Learned estimates of DFT results (not simulated directly).

ML-r²SCAN shifted to the HSE06 gap run on Sr2GdPaO6 (P21/c, monoclinic) finished: photovoltaic efficiency limit of a 0.5 μm film from direct optical transitions = 0 %
ML-r²SCAN+rVV10 shifted to the HSE06 gap run on C14H10F2As2 (Pc, monoclinic) finished: photovoltaic efficiency limit of a 0.5 μm film from direct optical transitions = 0 %
ML-r²SCAN+rVV10 shifted to the HSE06 gap run on cesium hexachlorostannate (Cs2SnCl6) (Fm-3m, cubic) finished: photovoltaic efficiency limit of a 0.5 μm film from direct optical transitions = 0 %
ML-r²SCAN shifted to the HSE06 gap run on AlSi2C4P (I-42m) finished: photovoltaic efficiency limit of a 0.5 μm film from direct optical transitions = 1 %